Neural-network predictions for real and hypothetical materials (not first-principles results)

compound & theory & remark & formation energy relative to the pure elements [eV atom⁻¹] \\
\hline
a-Ge11Si32Te57 & ML-r2SCAN+rVV10 & a learned potential made the glass & 0.04 \\
a-Ta0.56Mg0.23P0.11Ge0.1O2.105 & ML-r2SCAN+rVV10 & a learned potential made the glass & -2.87 \\
a-Al0.66Ge0.34O1.67 & ML-r2SCAN+rVV10 & a learned potential made the glass & -2.65 \\
a-In0.68Bi0.27Sn0.05O1.525 & ML-r2SCAN+rVV10 & a learned potential made the glass & -1.67 \\
a-Ge32Se41Te27 & ML-r2SCAN+rVV10 & a learned potential made the glass & -0.09 \\
a-Ge0.64Ga0.36O1.82 & ML-r2SCAN+rVV10 & a learned potential made the glass & -1.78 \\
a-Si0.6Al0.31Na0.09O1.71 & ML-r2SCAN+rVV10 & a learned potential made the glass & -3.00 \\
amorphous 71.7ZrO$_{2}$-21.4TiO$_{2}$-7B$_{2}$O$_{3}$ (mol%) & ML-r2SCAN+rVV10 & a learned potential made the glass & -3.46 \\
amorphous Sc64Hf36 oxynitride with 50% N & ML-r2SCAN+rVV10 & a learned potential made the glass & -2.75 \\
amorphous Si68Co32 oxynitride with 52% N & ML-r2SCAN+rVV10 & a learned potential made the glass & -1.65 \\
amorphous S70Sn18W12 oxide & ML-r2SCAN+rVV10 & a learned potential made the glass & -1.81 \\
a-Ti0.84Al0.16O1.92 & ML-r2SCAN+rVV10 & a learned potential made the glass & -3.28 \\
a-B0.7C0.3 (density 2.523 g/cm³) & ML-r2SCAN+rVV10 & a learned potential made the glass & 0.31 \\
Co7Fe57Sb22Sn14 amorphous alloy & ML-r2SCAN meta-GGA & a learned potential made the glass & 0.20 \\
amorphous Fe82Si18 oxide & ML-r2SCAN+rVV10 & a learned potential made the glass & -2.26 \\
a-In0.42Hf0.37Te0.21O1.79 & ML-r2SCAN+rVV10 & a learned potential made the glass & -2.47 \\
Fe59Ni27Ta14 amorphous alloy & ML-r2SCAN meta-GGA & a learned potential made the glass & 0.07 \\
amorphous Al41K23Si21B15 oxide & ML-r2SCAN+rVV10 & a learned potential made the glass & -2.91 \\
a-Nb0.42B0.26Ta0.2Ti0.12O2.18 & ML-r2SCAN+rVV10 & a learned potential made the glass & -2.85 \\
a-As12Se15Te73 & ML-r2SCAN+rVV10 & a learned potential made the glass & 0.11 \\
amorphous As45Ga26B29 & ML-r2SCAN+rVV10 & a learned potential made the glass & -0.09 \\
B10C8Co82 amorphous alloy & ML-r2SCAN meta-GGA & a learned potential made the glass & 0.15 \\
amorphous 69.5In$_{2}$O$_{3}$-15.3SnO$_{2}$-15.3SiO$_{2}$ (mol%) & ML-r2SCAN+rVV10 & a learned potential made the glass & -1.90 \\
a-Al0.76B0.24OxNy (N/(N+O) = 0.42) & ML-r2SCAN+rVV10 & a learned potential made the glass & -2.24 \\
amorphous Ga46Si26Zn21Sn7 oxide & ML-r2SCAN+rVV10 & a learned potential made the glass & -2.18 \\
a-Hf0.56Y0.37Si0.07OxNy (N/(N+O) = 0.5) & ML-r2SCAN+rVV10 & a learned potential made the glass & -2.70 \\
a-Al0.41Nb0.38B0.21O1.88 & ML-r2SCAN+rVV10 & a learned potential made the glass & -2.89 \\
amorphous Si62H35C3 at 1.875 g/cm³ & ML-r2SCAN+rVV10 & a learned potential made the glass & 0.19 \\
amorphous K64Sc36 oxide & ML-r2SCAN+rVV10 & a learned potential made the glass & -2.63 \\
amorphous P64B28Hf8 & ML-r2SCAN meta-GGA & a learned potential made the glass & -0.21 \\
Al12Mg14Mo74 amorphous alloy & ML-r2SCAN meta-GGA & a learned potential made the glass & 0.26 \\
a-Zr0.63Pb0.3Ba0.07O1.63 & ML-r2SCAN+rVV10 & a learned potential made the glass & -3.08 \\